These calculated values have been blurred a little, so none is exact

We ran approximate HSE06 on F on O's site next to N on O's site in o-HfO2 [Pca21] (remark: F_O–N_O(+5) may not be converged) and found that its fixed-charge binding energy (q = +5) is -0.8 eV.